A fitted model's guesses for known or invented materials:

Zr-terminated orthorhombic perovskite-structured SrZrO₃(101) covered by Cu₃Au(111); ML-r2SCAN+rVV10 (remark: this method failed a lab check); work of separation: 1.16 J m-2